Estimated by a model fitted to DFT

With ML-r2SCAN+rVV10, we obtain for R-3m PdCoO2(0001) on R-3 ZnSnF6(01-12) (remark: this method failed a lab check: work of separation) a work of separation of 1 J/m².
Calculations on Pd (111) on top of Ti5Si3 (10−10) with ML-r2SCAN+rVV10 (remark: this method has passed no lab check, and failed one on pairs that react) yield a work of separation of 4.8 J/m².
Calculations on the monoclinic TaSe3 (001)/cubic SrF2 (111) interface with ML-r2SCAN+rVV10 (remark: this method failed a lab check: work of separation) yield a work of separation of 0.2 J/m².
With ML-r2SCAN+rVV10, we obtain for the cubic HfRu (100)/monoclinic Y2Si2O7 (110) interface (remark: this method failed a lab check: work of separation) a work of separation of 1.7 J/m².
With ML-r2SCAN+rVV10, we obtain for the orthorhombic CrB (010)/anti-ThCr2Si2-type Gd2BiO2 (001) interface a work of separation of 2.8 J/m².
With ML-r2SCAN+rVV10, we obtain for the trigonal TiTe2 (0001)/antifluorite Rh2P (111) interface a work of separation of 1.5 J/m².
Calculations on the tetragonal Zr3Te (100)/hexagonal BaAg5 (10-10) interface with ML-r2SCAN+rVV10 yield a work of separation of 2 J/m².
Calculations on the orthorhombic CaTiO3 (010)/trigonal SrSb2O6 (10-12) interface with ML-r2SCAN+rVV10 yield a work of separation of 1.4 J/m².
Calculations on the orthorhombic LaRh (010)/rhombohedral NaInSe2 (10-14) interface with ML-r2SCAN+rVV10 (remark: this method failed a lab check: work of separation) yield a work of separation of 1.3 J/m².
With ML-r2SCAN+rVV10, we obtain for the hexagonal Pt2B (0001)/orthorhombic Li2PdO2 (001) interface (remark: this method failed a lab check: work of separation) a work of separation of 1 J/m².
With ML-r2SCAN+rVV10, we obtain for the tetragonal SrMoO4 (001)/perovskite NdScO3 (100) interface a work of separation of 1.3 J/m².
With ML-r2SCAN+rVV10, we obtain for the α-Pt2Si (100)/MAX-phase V2GaC (0001) interface a work of separation of 4.7 J/m².
Calculations on the tetragonal MoSi2 (001)/rhombohedral HgIn (10-14) interface with ML-r2SCAN+rVV10 yield a work of separation of 1.5 J/m².
Calculations on the rhombohedral Bi4Se3 (0001)/tetragonal CoGa3 (111) interface with ML-r2SCAN+rVV10 yield a work of separation of 0.9 J/m².
Calculations on the cubic FeNi3 (110)/hexagonal CdS (11-20) interface with ML-r2SCAN+rVV10 (remark: this method failed a lab check: work of separation) yield a work of separation of 1.8 J/m².
With ML-r2SCAN+rVV10, we obtain for the cubic YZn (100)/hexagonal TiSe (10-10) interface a work of separation of 2.2 J/m².